Values estimated by a neural network for possibly hypothetical materials (not calculations)

formula & space group & system & method & surface energy [J/m^2] \\
\hline
SrHO(100) surface & Amm2 & - & ML-r2SCAN meta-GGA & 0.44 \\
glaserite-type Rb₃NaRu₂O₈(01-11) surface & - & - & ML-r2SCAN meta-GGA & 0.29 \\
Bi₂Zn₄O₉(10-14) surface & P-3c1 & - & ML-r2SCAN meta-GGA & 0.98 \\
ZrSn₂PbS₆(013) surface & Pnma & - & ML-r2SCAN+rVV10 & 0.36 \\
CaAg₈Mg₁₅Ga₈Te₃₂(211) surface & I-4 & - & ML-r2SCAN meta-GGA & 0.40 \\
FeCo₄Ni₄(10-11) surface & P-3m1 & - & ML-r2SCAN meta-GGA & 2.50 \\
B₅O₃P₃(211) surface & Pmc2₁ & - & ML-r2SCAN meta-GGA & 1.26 \\
Sc₄AuCBi(130) surface & Cmcm & - & ML-r2SCAN meta-GGA & 1.14 \\
AgTiWO₆(100) surface & C2/c & - & ML-r2SCAN meta-GGA & 0.59 \\
LaZr₃C₂Te₂(01-15) surface & R-3m & - & ML-r2SCAN meta-GGA & 0.92 \\
LuTe₂(10-1) surface & C2/m & - & ML-r2SCAN+rVV10 & 0.42 \\
AgZn₂BS₄(120) surface & Pmn2₁ & - & ML-r2SCAN meta-GGA & 0.34 \\
SnGa4O7 & C2 & (21-1) surface & ML-r2SCAN meta-GGA & 0.90 \\
Zn₂WN₃(010) surface & Cmc2₁ & - & ML-r2SCAN meta-GGA & 1.01 \\
Ag₂VBO₂F₆(-111) surface & P-1 & - & ML-r2SCAN meta-GGA & 0.17 \\
Cd₅Be₃Te₈(110) surface & P-4 & - & ML-r2SCAN meta-GGA & 0.31 \\
HfCu2Si2 & P4/nmm & (001) surface & ML-r2SCAN meta-GGA & 1.55 \\
Hf₃₆SiO₃₆(110) surface & Cm & - & ML-DFT (PBEsol) & 1.88 \\
Ni₂Ge₅Pt₃(10-10) surface & P-3 & - & ML-r2SCAN+rVV10 & 1.42 \\
Hg₂I₃Cl(110) surface & Pmm2 & - & ML-r2SCAN+rVV10 & 0.16 \\
CsRb₈AuC(031) surface & Cmcm & - & ML-r2SCAN meta-GGA & 0.07 \\
AlRe₃Au₂O₈(10-10) surface & P-62m & - & ML-r2SCAN meta-GGA & 1.56 \\
BaMgS₂(011) surface & Pnma & - & ML-r2SCAN+rVV10 & 0.66 \\
Mn2TaGa & Fm-3m & (110) surface & ML-r2SCAN meta-GGA & 1.83 \\
Nb₃Ga(110) surface & P4₂/n & - & ML-DFT (PBEsol) & 2.04 \\
ReGe(11-21) surface & P-6m2 & - & ML-r2SCAN meta-GGA & 1.74 \\
In₂AgBe₂(311) surface & P4/mbm & - & ML-r2SCAN meta-GGA & 0.72 \\
Cs₂Ga₂TeSe₃(010) surface & P1 & - & ML-r2SCAN meta-GGA & 0.12 \\
UZnPd(010) surface & Pnma & - & ML-r2SCAN meta-GGA & 1.37 \\
Ge₂SiSe₄(001) surface & P2₁/c & - & ML-r2SCAN+rVV10 & 0.18 \\
Sc₂O₃ (scandium oxide) & R-3c & (0001) surface plane & ML-r2SCAN meta-GGA & 1.76 \\
Li2ErAlTe4 & I-4 & (110) surface & ML-r2SCAN meta-GGA & 0.37 \\